Ba2OS (Cmc21, no. 36) / ML-r2SCAN+rVV10 shifted to the HSE06 gap / refractive index at 589 nm (along c): 2.11
Ba3Al2P4 (Pnnm, no. 58) / ML-r2SCAN shifted to the HSE06 gap / refractive index at 589 nm (along c): 3.26
Sc3Zn2Sb3O14 (R-3m, no. 166) / ML-r2SCAN shifted to the HSE06 gap / refractive index at 589 nm (along c): 1.98
Ta9VO25 (P-62m) / ML-r2SCAN shifted to the HSE06 gap / refractive index at 589 nm (along c): 2.19